Output of a DFT surrogate.

When NiI in C2/m is calculated with ML-r2SCAN+rVV10, the VB1–VB2 splitting is 0.183 eV.

When Cu1 S1 Sr1 Te2 Y1 in Cmcm is calculated with ML-r2SCAN+rVV10, the VB1–VB2 splitting is 0.012 eV.

When FrLa$_{3}$CCl$_{6}$ in C2/m is calculated with ML-r2SCAN+rVV10, the VB1–VB2 splitting is 0.786 eV.

We ran ML-r2SCAN+rVV10 on ScBiSe$_{3}$ in P2$_{1}$/m and found that its VB1–VB2 splitting is 0.290 eV.

We ran ML-r2SCAN+rVV10 on Hf$_{3}$Sc$_{4}$Sn$_{4}$Po$_{3}$O$_{13}$ in R3m and found that its VB1–VB2 splitting is 0.078 eV.

When AsP$_{2}$O$_{6}$F in C2/c is calculated with ML-r2SCAN, the VB1–VB2 splitting is 0.014 eV.

When ScMnPS in R$\bar{3}$m is calculated with ML-r2SCAN+rVV10, the VB1–VB2 splitting is 0.002 eV.

When Ba3Mn6Si4SnTe16 in Pmn21 is calculated with ML-r2SCAN+rVV10, the VB1–VB2 splitting is 0.000 eV.